Properties predicted by machine learning for materials that may not exist (not first-principles results)

Compound  Symmetry  Case  Method  Remark  Result
ZrLiBi  P4/nmm  (103) surface  ML-DFT (r2SCAN)  -  surface energy 0.71 J/m²
Fe/amorphous HfO2 gate stack, interfacial oxygen 7 nm⁻²  -  -  ML-DFT (r2SCAN)  a learned potential made the glass; this method failed a lab check  effective work function 4.91 eV